# Surrogate-model predictions for known or invented materials (not simulated directly)

Formula, Symmetry, System, Method, Remark, Result
glassy N56Si27Ti17, -, -, ML-r2SCAN, a learned potential made the glass, density 3.4 g/cm³
Hf3Zr3Ir2N2, I-4m2, -, "ML-r2SCAN, from the Fermi surface", -, mean plasma frequency 2.7 eV
LaMgZn2, No. 225, -, ML-r2SCAN, -, resistivity at 300 K 20 μΩ cm
TlAuS, No. 12, -, ML-GW (G₀W₀@r2SCAN), -, estimated band gap 1.4 eV
PbZrO4, I41/a, (100) surface, ML-r2SCAN, -, ionization potential 7.1 eV
(10-14) LiNdS2 surface, No. 166, from the bulk band edges, ML-HSE06, 4f levels left out, ionization potential 5.7 eV
Bi2PaVO8, No. 119, -, ML-r2SCAN+U, -, hole mass 1.2 m_e
WSe2 monolayer supported on TiS2, -, -, ML-r2SCAN+rVV10 with HSE06 band edges, this method failed a lab check, electron barrier 1.9 eV
(112) MgTaOs2 surface, No. 139, -, ML-r2SCAN, -, work function 4.6 eV
Sc3(SeO3)4F, P63, -, ML-HSE06, -, estimated band gap 5.9 eV
Pr2MnO2Te2, No. 12, -, ML-r2SCAN, -, hole mass 0.9 m_e
(10-11) Ti6Cu16Ge6Bi6C3 surface, No. 164, -, an ML model of the study of adsorption in HSE06+D4 (starting from r2SCAN's structures), -, adsorption energy of OH by HSE06+D4 -1.1 eV
a-B20Co76Si4, -, -, ML-r2SCAN, a learned potential made the glass, formation energy 0.0 eV/atom
P6/mmm LaGa2(10-11) on R-3m Bi(0001), -, -, ML-r2SCAN+rVV10, this method failed a lab check, work of separation 0.9 J/m²
"glassy SiO2-ZrO2-MgO (26 mol% ZrO2 and 15 mol% MgO, balance SiO2)", -, -, ML-r2SCAN with HSE06's shift, a learned potential made the glass; this method failed a lab check, estimated Tauc gap 5.8 eV
Mg2Cu/F-terminated diamond (100) interface, -, -, ML-r2SCAN with HSE06 band edges, this method failed a lab check, electron barrier 0.7 eV